| compound | space group | system | method | remark | transition level above valence band (0/-1) [eV] |
|---|---|---|---|---|---|
| ReI3 | P21/m, monoclinic | tellurium substitutional on iodine | ML-r²SCAN+rVV10 with HSE06 band edges | further charges may be stable | 1.0 |